A fitted model's guesses.

crystal	space group	case	functional	remark	result
Sc2ZnO4	C2/m	-	ML-DFT-r2SCAN	-	modulus of rigidity (G) 63 GPa
fcc Cu (111) with a cubic CrN (100) overlayer	-	-	ML-r2SCAN+rVV10	this method failed a lab check	work of separation W_sep 2.04 J/m²
film of Na (110) on BaO-terminated cubic perovskite-structured BaSnO3 (001)	-	-	ML-r2SCAN+rVV10	this method failed a lab check	work of separation W_sep 0.50 J/m²
GaAs0.5625Sb0.4375/GaAs on Si0.5Ge0.5(110)	-	-	ML-HSE06 + SOC	this method failed a lab check	conduction band offset (GaAs relative to GaAs0.5625Sb0.4375) 0.12 eV
Lu4MgBe2Sb2O12	P-1	-	ML-r2SCANh	-	total (electronic + ionic) dielectric constant 15.2
a-SiAlScTiOx (Si:Al:Sc:Ti = 59:22:12:7)	-	-	an ML model of a learned potential	-	density 2.47 g/cc
Ra2SnO4	I4/mmm	Ra diffusion via vacancies, ion charge: 2, path: the easiest	ML-HSE06 on a learned potential's paths	-	migration barrier 1.74 eV
Na4MgGe2S6	C2	-	ML-DFT-r2SCAN	-	electron effective mass 0.88 m0
MnOF	Imma	absolute temperature 300 K	ML-r2SCAN+U	-	lattice contribution to thermal conductivity in the isotopically pure limit 11.2 W m⁻¹ K⁻¹
CaRuAs	Pnma	-	ML-DFT-r2SCAN	-	predicted band gap 0.00 eV
In0.1875Al0.125Ga0.6875As/GaAs on GaAs(110)	-	-	ML-HSE06 + SOC	this method failed a lab check	conduction band offset (GaAs relative to In0.1875Al0.125Ga0.6875As) 0.02 eV
Ra2GdNbO6	Fm-3m	-	ML-DFT-r2SCAN	-	incompressibility 139 GPa
Fe2O	Ima2	(010)-oriented surface	ML-r2SCAN+U+rVV10	-	surface energy 1.31 J/m²
Mg2SiSe4	Pnma	Na on Mg's site, in the growth that favours it most	ML-r2SCAN with HSE06 band edges	further charges may be stable	defect formation energy with EF halfway between the VBM and CBM -0.19 eV
CsBiO3	R-3	-	ML-DFT-r2SCAN	without LO-TO splitting	highest optical phonon frequency at Γ 579 cm⁻¹
CeSn2O6	P42/mnm	(110)-oriented surface	ML-DFT-r2SCAN	-	valence band maximum below the vacuum level 7.28 eV